Machine-learning estimates, not calculations

Crystal  Theory  Remark  Work of separation W_sep [J/m²]
Fm-3m Ag(111) on P-6m2 WN(10-10)  ML-estimated r²SCAN+rVV10  -  1.19
CsCl-type TlCl(110) grown on tetragonal Ag2BaGeS4(110)  ML-estimated r²SCAN+rVV10  -  0.59
hexagonal MnAs(10-10) grown on hexagonal Nb2AlC(0001)  ML-estimated r²SCAN+rVV10  -  3.16
orthorhombic Pd3B(110) grown on C15 MgCu2(100)  ML-estimated r²SCAN+rVV10  -  3.38
Pm-3m PbTiO3(110) on Pa-3 RuS2(100)  ML-estimated r²SCAN+rVV10  -  0.97
fcc Pt(100) grown on hexagonal WN(10-10)  ML-estimated r²SCAN+rVV10  -  2.71
cubic Ta3Al2C(100) grown on rhombohedral LiPb(10-11)  ML-estimated r²SCAN+rVV10  -  2.13
monoclinic HfS3(001) grown on tetragonal FeGa3(101)  ML-estimated r²SCAN+rVV10  -  1.18
MoC(10−11)/Ni(111) interface  ML-estimated r²SCAN+rVV10  this method has passed no lab check, and failed one on pairs that react  4.06
cubic K2O(111) grown on orthorhombic Rb2Se3(110)  ML-estimated r²SCAN+rVV10  -  0.44
tetragonal Si3Ge(110) [diamond structure (100)] grown on cubic Xe(111)  ML-estimated r²SCAN+rVV10  -  0.17
P63/mmc Os(0001) on R-3c Al2O3(0001)  ML-estimated r²SCAN+rVV10  this method failed a lab check: work of separation  2.12
tetragonal BaCu2O2(001) grown on orthorhombic Ag2O3(010)  ML-estimated r²SCAN+rVV10  -  2.55
tetragonal Ta4N5(001) grown on hexagonal Pt2Ge(10-10)  ML-estimated r²SCAN+rVV10  -  2.45
Fm-3m VH2(111) on Fm-3m LaMg3(111)  ML-estimated r²SCAN+rVV10  -  1.93
Im-3m Cs(100) on Fm-3m TbAs(100)  ML-estimated r²SCAN+rVV10  -  0.68
trigonal MgI2(0001) grown on orthorhombic Sr2SnS4(100)  ML-estimated r²SCAN+rVV10  -  0.2
Fd-3m LiGa(100) on R-3c Zr3O(11-23)  ML-estimated r²SCAN+rVV10  -  2.61
hexagonal Co(0001) grown on tetragonal Co2B(211)  ML-estimated r²SCAN+rVV10  -  4.65
cubic TiC(100) grown on cubic LaMg(100)  ML-estimated r²SCAN+rVV10  -  2.19
orthorhombic FeAl3Si2(100) grown on hexagonal LiO(10-10)  ML-estimated r²SCAN+rVV10  this method failed a lab check: work of separation  0.95
Fm-3m Cu(110) on Pnma YF3(101)  ML-estimated r²SCAN+rVV10  this method failed a lab check: work of separation  0.54
orthorhombic NiSi(001) grown on tetragonal Mo5Ge3(100)  ML-estimated r²SCAN+rVV10  -  2.92
monoclinic Ni3Sn4(100) grown on tetragonal CoSn2(100)  ML-estimated r²SCAN+rVV10  -  1.95